Estimates, from a fitted model

Columns: ML-estimated band gap [electron volts]; ML-estimated modulus of compression [GPa]; ML-estimated thermal conductivity [W/(cm K)]; ML-estimated formation enthalpy [eV atom⁻¹]
Co3Ge0.3In1.7S2, 0.48 99 0.0204 -0.40
Ba9Zn3AsN7, 1.1 47.0 0.0122 -0.73
Sr2GdBiSe5, 1.5 45.8 0.0070 -1.66
Ho0.51Tb0.49VO4, 3.6 131 0.064 -3.17
Rb4V2Mo4O19, 2.6 29.9 0.0129 -2.20
Cs2TiCl5.29Br0.71, 2.2 13.1 0.00499 -2.06
Rb2NaAsSe4 (#2), 2.0 16.6 0.0068 -0.90
TlFeS3, 1.1 29.3 0.0174 -0.42
BaAgBiSe3, 1.0 38.8 0.00397 -0.96
Ti9O16.49F0.51 (#2), 1.0 188 0.0279 -3.27
BaMg2H8Fe, 2.2 46.2 0.0249 -0.41
Fe2SeI2O11, 2.4 50.1 0.0199 -0.87
Mg0.95Cd0.05Hg4SeTe4, 0.38 42.8 0.0057 -0.34
KAgSe0.92S0.08, 1.4 30.0 0.0074 -0.78
ZnAg2GeTe4, 0.80 42.5 0.0097 -0.21
Cu3NbS3.68Se0.32, 2.5 44.2 0.0314 -0.70